Surrogate-model predictions

monoclinic HfO₂ in P2₁/c, Nᵢ–Ba_Hf center | ML-estimated HSE06 | binding energy (positive if they attract) (Ba_Hf(-2) + N_i(+2) → Ba_Hf–N_i(0)): 1.86 eV